A fitted model's guesses (not calculations):

ThPa₂AgSe₂O₉ (Cc) / ML-r2SCAN shifted to the HSE06 gap / Abbe value 19
HS₂NO₄F₂ (P1̄) / ML-r2SCAN+rVV10 shifted to the HSE06 gap / Abbe value 81
Cs₃TiF₇ (P2) / ML-r2SCAN shifted to the HSE06 gap / Abbe value 64
Na2MgI2Cl2 (Cmmm) / ML-r2SCAN+rVV10 shifted to the HSE06 gap / Abbe value 30
BaSi₂S₅ (Fd3̄m) / ML-r2SCAN+rVV10 shifted to the HSE06 gap / Abbe value 22
SbP₃H₇S₂ (P1̄) / ML-r2SCAN+rVV10 shifted to the HSE06 gap / Abbe value 11
RbMoSbO₆ (Ima2) / ML-r2SCAN shifted to the HSE06 gap / Abbe value 19
La₂HfN₂S₂ (I4/mmm) / ML-r2SCAN with independent particles and HSE06's gap / Abbe value 12
Cs6Ag3IrRh2Br18 (P-1) / ML-r2SCAN+rVV10 shifted to the HSE06 gap / Abbe value 8
CaSiN2 (Pna21) / ML-r2SCAN shifted to the HSE06 gap / Abbe value 33
Cu2Ni7S7O22 (Cc) / ML-r2SCAN+U+rVV10 shifted to the HSE06 gap / Abbe value 17
Ba₃SrLi₆Nb₂N₈ (Pnnm) / ML-r2SCAN shifted to the HSE06 gap / Abbe value 13
Hf₄H₁₂AgNTe₅ (Cc) / ML-r2SCAN+rVV10 shifted to the HSE06 gap / Abbe value 5.8
CsK₂InSe₃ (Pmmn) / ML-r2SCAN+rVV10 shifted to the HSE06 gap / Abbe value 11
Cs₂GeZr₆O₁₅ (P1̄) / ML-r2SCAN shifted to the HSE06 gap / Abbe value 42
C₅H₅ClCuN₂O₃ (C2/c) / ML-r2SCAN+rVV10 shifted to the HSE06 gap / Abbe value 24
C₉H₁₀AsNO₄ (P1̄) / ML-r2SCAN+rVV10 shifted to the HSE06 gap / Abbe value 21
In₃O₃N (R3̄m) / ML-r2SCAN shifted to the HSE06 gap / Abbe value 16
Sr19O18(O2) (I4/mmm) / ML-r2SCAN shifted to the HSE06 gap / Abbe value 36
MnGe2Se4 (Ama2) / ML-r2SCAN shifted to the HSE06 gap / Abbe value 6.2
Tl₃YF₆ (Fm3̄m) / ML-r2SCAN shifted to the HSE06 gap / Abbe value 24
Sr₃WO₆ (tristrontium tungstate) (P2₁/c) / ML-r2SCAN shifted to the HSE06 gap / Abbe value 28
RbLi₂Ba₂F₇ (P2₁/c) / ML-r2SCAN shifted to the HSE06 gap / Abbe value 95
LaYS₂F₂ (P6₃mc) / ML-r2SCAN+rVV10 shifted to the HSE06 gap / Abbe value 18